Task: estimate the ML-DFT (r2SCAN) result for AsS3Sc in R-3.
Answer: optical dielectric constant calculated with r2SCAN 7.61

Task: estimate the ML-DFT (r2SCAN) result for FPbS2Sr in P4/nmm.
Answer: Drude plasma energy ħΩ_p 3.63 eV

Task: estimate the ML-hybrid DFT (HSE06) result for a C atom occupying an O lattice site in BCdO5P in P3_221 (remark: further charges may be stable).
Answer: acceptor ionization energy (0/-1) 2.84 eV

Q: What does ML-r2SCANh give for LaO4Ta in I4_1/a?
A: The high-frequency dielectric constant is 3.90.

Task: estimate the ML model of the study of adsorption in HSE06+D4 (starting from r2SCAN's structures) result for the (01-18) surface of Ti5Zr2Zn2C6 in R-3m.
Answer: H* adsorption energy ΔE_ads (hybrid DFT, HSE06+D4) -1.23 eV

Q: What does ML-r2SCAN+rVV10 give for Al2As2P6SnSr6 in Pbam?
A: The me* is 0.42 m₀.

Task: estimate the ML-DFT (r2SCAN) result for Mg4InTe in P4/mmm.
Answer: E_f -0.32 eV per atom

Q: What does ML-r2SCAN+rVV10 give for a (111)-oriented surface of BiLiSr4Te3 in Pnma?
A: The surface formation energy is 0.61 J m⁻².